Surrogate-model predictions

Within ML-predicted HSE06, substitutional Ti on the La site paired with Sc at a site normally held by La at nearest-neighbour distance in rhombohedral LaAlO3 is found to have a binding energy of the pair in charge state +1 of 0.17 eV.

The nearest-neighbour configuration of a single N atom replacing O and Cu occupying one Si site in α-quartz SiO2 was studied in surrogate HSE06, where its energy gain upon Cu_Si(-3) + N_O(-1) → Cu_Si–N_O(-4) equals -2.27 eV.